According to ML-r2SCAN meta-GGA, the CaTi₂O₄F₂ (010) surface (space group No. 5) has a surface energy σ of 0.8 J m-2.
At the ML-r2SCAN+rVV10 level, the CaMgTe₂ (021) surface (space group No. 59) shows a surface energy σ of 0.5 J m-2.